amorphous 76.5SiO2-16Al2O3-7.4Y2O3 (mol%); ML-r2SCAN meta-GGA (remark: a learned potential made the glass); energy of formation per atom -3.06 eV atom⁻¹
a-Si0.53Sc0.47O1.419N0.231; ML-r2SCAN meta-GGA (remark: a learned potential made the glass); energy of formation per atom -2.97 eV atom⁻¹